Machine-learning estimates, not calculations

Q: What does ML-HSE06 give for a single O interstitial adjacent to the Cu interstitial in monoclinic HfO2?
A: The binding energy (positive if they attract) (Cu_i(+1) + O_i(-2) → Cu_i–O_i(-1)) is 0.92 eV.